Estimated by a model fitted to DFT

With ML-estimated HSE06, we obtain for the nearest-neighbour pair of the Be_i defect and Cu at an interstitial site in MgO [Fm-3m] a charge-neutral pair binding energy of 0.97 eV. Calculations on a C_i interstitial next to a Co interstitial in monoclinic HfO2 with ML-HSE06 yield a Fermi-level-dependent binding energy at the conduction band's bottom of 0.49 eV. With ML-predicted HSE06, we obtain for Ga substituting for Zn next to Na on the Zn sublattice in cubic ZnS a complex binding energy for total charge 0 of 0.54 eV. Calculations on interstitial Y [+3] in BeO [P63mc] (wurtzite) with ML-estimated HSE06 yield a migration barrier of 1.96 eV. With ML-HSE06, we obtain for a complex of scandium in place of one silicon atom and a missing oxygen atom in hafnon, HfSiO4 an energy lowering upon pairing, Sc_Si(-1) + v_O(+1) → Sc_Si–v_O(0) of 1.54 eV. Calculations on the Y_Hf-K_i pair in HfZrO4 [Pc] (an ordered alloy) with ML-predicted HSE06 (remark: shallow levels aren't counted) yield a position of the 0/-2 level above the VBM of 5.41 eV. With estimated HSE06, we obtain for the Bi_Si-Fe_i pair in silicon a binding energy (Fermi level at mid-gap) of -0.13 eV. Calculations on a complex of interstitial Fe and a Li_i interstitial in 2H-WSe2 [P63/mmc] with ML-HSE06 yield an association energy for Fe_i(+2) + Li_i(+1) → Fe_i–Li_i(+3) of -0.65 eV.